Approximate values from a learned model for real and hypothetical materials

[ML-HSE06] Sr2V2O7 (space group C2/m), interstitial H (remark: further charges may be stable): transition level above valence band (+1/0) = 3.18 eV
[ML-r2SCAN with HSE06 band edges] YNi on a BeTe(110) substrate (remark: this method failed a lab check): electron barrier = 1.19 eV